Surrogate-model predictions

tetragonal CrO₂(100) on a L12 ThRh₃(100) substrate was studied in surrogate r²SCAN+rVV10, where its ideal work of separation equals 2.5 J/m².
Within surrogate r²SCAN+rVV10, cubic CaS(100) on a tetragonal Ca₂ZnN₂(001) substrate is found to have an ideal work of separation of 0.5 J/m².
bcc Li(110) on a cubic TaN(100) substrate was studied in surrogate r²SCAN+rVV10, where its ideal work of separation equals 1.7 J/m².
orthorhombic AlInN₂(100) [wurtzite (11-20)] on an orthorhombic SiS₂(110) substrate was studied in surrogate r²SCAN+rVV10, where its ideal work of separation equals 0.3 J/m².
cubic Rb₂Te(110) on a rhombohedral CsGeI₃(112̄0) substrate was studied in surrogate r²SCAN+rVV10, where its ideal work of separation equals 0.5 J/m².
orthorhombic Nb₃B₄(001) on a ZrSi2-type HfGe₂(021) substrate was studied in surrogate r²SCAN+rVV10, where its ideal work of separation equals 3.5 J/m².
Within surrogate r²SCAN+rVV10, delafossite CuCrO₂(11̄02) on a spinel ZnRh₂O₄(110) substrate is found to have an ideal work of separation of 1.6 J/m².
Fm-3m TiC(100) on Fd-3m HfMo2(100) was studied in surrogate r²SCAN+rVV10, where its ideal work of separation equals 3.3 J/m².
orthorhombic Mo₂C(010) on an α-V₂C(110) substrate was studied in surrogate r²SCAN+rVV10, where its ideal work of separation equals 5.5 J/m².
rhombohedral MoS₂(0001) on a rhombohedral KHoS₂(0001) substrate was studied in surrogate r²SCAN+rVV10, where its ideal work of separation equals 0.2 J/m².
Ti(0001) on Ta3N5(011) (pseudobrookite structure) was studied in surrogate r²SCAN+rVV10 (remark: this method failed its lab check), where its ideal work of separation equals 3.7 J/m².
Within surrogate r²SCAN+rVV10, cubic LaS(100) on a hexagonal BaAg₅(0001) substrate is found to have an ideal work of separation of 1.1 J/m².
Within surrogate r²SCAN+rVV10, hexagonal Mo₂GaC(101̄0) on a CsCl-type PrHg(110) substrate is found to have an ideal work of separation of 2 J/m².
Within surrogate r²SCAN+rVV10, tetragonal BaZrN₂(001) on a rhombohedral GeTe(112̄0) substrate is found to have an ideal work of separation of 0.6 J/m².
C15 YPt₂(110) on a tetragonal Hf₅Te₄(110) substrate was studied in surrogate r²SCAN+rVV10, where its ideal work of separation equals 1.9 J/m².
Within surrogate r²SCAN+rVV10, P63/mmc Re(10-10) on P63/mmc LaSeF(10-10) (remark: this method failed a lab check: work of separation) is found to have an ideal work of separation of 0.6 J/m².